{"formula": "HoZnIn", "sg": "P-62m", "case": "(11-21) surface", "xc": "ML-DFT (r2SCAN)", "H adsorption energy (r2SCAN) [eV]": -0.92}